| crystal | method | interface energy E_int [J m⁻²] |
|---|---|---|
| Hf3Rh5/H-terminated diamond(110) contact | ML-r²SCAN | 1.2 |
| ScNi2Ga/Cd2SeTe(001) contact | ML-r²SCAN | -0.3 |
| TiNi2Ga/InAs(110) contact | ML-r²SCAN | 0.7 |
| BeAu on SiGe(110) | ML-r²SCAN | 0.8 |